ML-r2SCAN gives MnB4O7 (manganese tetraborate) (Pmn21, No. 31) a predicted aV (lowest direct gap) of 0.49 eV.

ML-r2SCAN gives KNa2Al18B9O42 (P1, No. 1) a predicted aV (lowest direct gap) of -7.17 eV.

ML-r2SCAN+U predicts that Cs2CrF6 (Fm-3m, No. 225) has a predicted aV (lowest direct gap) of 0.50 eV.

ML-r2SCAN gives Mg2PdF8 (C2/m) a predicted aV (lowest direct gap) of -1.04 eV.

ML-r2SCAN+rVV10 gives BaSrAuP (F-43m) a predicted aV (lowest direct gap) of 0.80 eV.

ML-r2SCAN gives Lu5Dy3O12 (I212121, No. 24) (remark: 4f levels left out) a predicted aV (lowest direct gap) of -2.70 eV.

ML-r2SCAN+U gives La2CuSnO6 (P21/c) a predicted aV (lowest direct gap) of 2.54 eV.

ML-r2SCAN predicts that Y4Bi4WBr2O14 (P4/mmm) has a predicted aV (lowest direct gap) of 2.15 eV.

ML-r2SCAN+rVV10 predicts that Sr2Mg5Sb4TeAs2 (Cm, No. 8) has a predicted aV (lowest direct gap) of -0.12 eV.

ML-r2SCAN gives Hf3SnO8 (P2, No. 3) a predicted aV (lowest direct gap) of -7.65 eV.

ML-r2SCAN+U predicts that Li3MnO2F2 (Cmmm, No. 65) has a predicted aV (lowest direct gap) of 0.04 eV.

ML-r2SCAN gives Rb3ScV2O8 (P-3m1, No. 164) a predicted aV (lowest direct gap) of -0.59 eV.

ML-r2SCAN+rVV10 predicts that AlSnSe3 (P-31m) has a predicted aV (lowest direct gap) of 0.81 eV.

ML-r2SCAN predicts that SrMg3GeN4 (Cm, No. 8) has a predicted aV (lowest direct gap) of -4.45 eV.

ML-r2SCAN gives KRbAgSF12 (Cm, No. 8) a predicted aV (lowest direct gap) of 0.14 eV.

ML-r2SCAN+rVV10 predicts that CdMg4O4S (Imm2, No. 44) has a predicted aV (lowest direct gap) of -4.25 eV.

ML-r2SCAN+rVV10 predicts that Cd3Se2S (Cc, No. 9) has a predicted aV (lowest direct gap) of -2.39 eV.

ML-r2SCAN gives Li2Rh2TiS6 (C2/m, No. 12) a predicted aV (lowest direct gap) of 1.11 eV.

ML-r2SCAN gives Nb3As(PO4)6 (R3, No. 146) a predicted aV (lowest direct gap) of 1.48 eV.

ML-r2SCAN predicts that BaY2TiN4 (Cmcm, No. 63) has a predicted aV (lowest direct gap) of 0.99 eV.

ML-r2SCAN+U predicts that FeMnO2(OH) (Cmc21, No. 36) has a predicted aV (lowest direct gap) of 1.05 eV.

ML-r2SCAN+rVV10 gives Al2As4O13 (P-1, No. 2) a predicted aV (lowest direct gap) of -3.25 eV.

ML-r2SCAN+rVV10 gives RuIn5Se8 (P-42m, No. 111) a predicted aV (lowest direct gap) of -0.86 eV.

ML-r2SCAN gives GeNaS2 (P2221, No. 17) a predicted aV (lowest direct gap) of 0.41 eV.